YIr3Sn2 (space group P6mm) | ML-r2SCAN meta-GGA | estimated VBM–CBM gap 0.0 eV
ClNbO3Se2W2 (space group #6) | ML-r2SCAN+rVV10 | estimated VBM–CBM gap 0.5 eV